Approximate values: calculated results with some random noise added.

Estimated n-type Schottky barrier height for Au(001) on top of Ta₂O₅(110) (approximate r2SCAN+rVV10 with HSE06 band edges): about 2.8 eV.
For the Mg–vacancy pair moving on the Ta sublattice in hexagonal TaN (P6̄m2, #187, WC-type), the three-dimensional diffusion barrier (upper limit) expected from approximate r²SCAN is about 4.67 eV.
The approximate HSE functional places the migration barrier in the (0 0 1) plane for diffusion of interstitial Si in hexagonal WS₂ (P6₃/mmc, #194, bulk 2H, q=0) at about 0.7 eV.
Using approximate r²SCAN, we find that the total energy with the impurity replacing Ga in the first atomic layer of Al₀.₅Ga₀.₅As minus that with it at the main interface site for In substituting for Al or Ga at the Al₀.₅Ga₀.₅As/GaAs(001) interface (1.56×10¹⁴ cm⁻²) is about 0.0 eV.
In the approximate HSE description of the complex formed by a H interstitial and Si on the Hf site (Hᵢ–Si_Hf) in tetragonal HfSiO₄ (I4₁/amd, #141), the association energy for neutral defects (isolated defects minus complex) is about 2.2 eV.
Approximate r²SCAN | the Cr–vacancy pair moving on the Ta sublattice in cubic Ta (Im3̄m, #229, bcc) | vacancy formation energy (VFE) | 3.09 eV
Modelling C substituting for As at the Al₀.₂₅Ga₀.₇₅As/GaAs(001) heterointerface (1.56×10¹⁴ cm⁻²) with approximate HSE, one finds that the energy to transfer the dopant from the GaAs interior to the interface is about -0.15 eV.
Next is the Sb–vacancy pair moving on the As sublattice in cubic AlAs (F4̄3m, #216, zinc-blende, q=+1) (remark: The lowest form's or the saddle's largest moves, in the smaller cell and then in HSE06, add up to over 0.8 Å, so HSE06's value is less sure), where approximate HSE puts the 3D migration barrier at about 2.64 eV.
For a system consisting of the complex formed by a H interstitial and a substitutional F impurity at the O site (Hᵢ–F_O) in polar orthorhombic HfO₂ (Pca2₁, #29), the approximate HSE association energy for Fermi level at the host's own trapped hole's level (isolated defects minus complex) is -0.24 eV.
The approximate r2SCAN+rVV10 with HSE06 band edges result for the CBO (MoTe₂ − BiTeI) of the 2D heterostructure MoTe₂/BiTeI (remark: unreliable, as it has next to no gap) is about 0.8 eV.
For Zn on Sn's site next to interstitial H in rutile SnO2 (P42/mnm), we find the approximate HSE association energy for neutral defects (isolated defects minus complex) to be about 3.09 eV.
